Ca₁₂P₅N₂ [C2/m]; ML-r2SCAN+rVV10; elastic constant (C33) 74 GPa
SrCaIn₃SnRu₂ [P1]; ML-r²SCAN; plasmonic quality −ε1/ε2 at 633 nm 0.05
Ca₅ZnIn₄ [P4/mmm]; ML-r²SCAN; width of hyperbolic range 0.000 eV
ScRu₄Ga [F-43m]; ML-r²SCAN; bulk over shear modulus 4.10